Estimated by a model fitted to DFT

Formula & Theory & Work of separation [J/m²] \\
\hline
fcc Al (111) with a D03 LaMg$_3$ (100) overlayer & estimated r2SCAN+rVV10 & 1.83 \\
fcc Cu (110) with a fcc Al (100) overlayer & estimated r2SCAN+rVV10 & 3.16 \\